Machine-learning estimates, not calculations

surrogate r²SCAN+rVV10 run on Pd4Se(100) on a Pd3B(001) substrate finished: work per unit area to separate the interface into two free surfaces = 3.3 J m⁻²
surrogate r²SCAN+rVV10 run on I4/mcm CuAl2(101) on Cmcm TaB(010) finished: work per unit area to separate the interface into two free surfaces = 4.11 J m⁻²
surrogate r²SCAN+rVV10 run on silicon(110) on a sodium azide (11-20) substrate finished: work per unit area to separate the interface into two free surfaces = 0.86 J m⁻²
surrogate r²SCAN+rVV10 run on bismuth(0001) on a Ta3AlC2(0001) substrate finished: work per unit area to separate the interface into two free surfaces = 1.43 J m⁻²
surrogate r²SCAN+rVV10 run on bismuth oxyfluoride (001) on a tetragonal lead titanate (210) substrate finished: work per unit area to separate the interface into two free surfaces = 1 J m⁻²
surrogate r²SCAN+rVV10 run on Pm-3m HoHg(110) on Immm Nb3B4(001) finished: work per unit area to separate the interface into two free surfaces = 3.12 J m⁻²
surrogate r²SCAN+rVV10 run on copper aluminum disulfide (110) on an ErAuSn(110) substrate finished: work per unit area to separate the interface into two free surfaces = 1.32 J m⁻²
surrogate r²SCAN+rVV10 run on silver(100) on a SRO(010) substrate finished: work per unit area to separate the interface into two free surfaces = 1.71 J m⁻²